Surrogate-model predictions

Crystal & Space group & System & Method & Binding energy (positive if they attract) (between neutral defects) [eV] \\
\hline
bixbyite In2O3 & Ia-3 & defect pair of interstitial nitrogen and interstitial vanadium & ML-predicted HSE06 hybrid DFT & 2.03 \\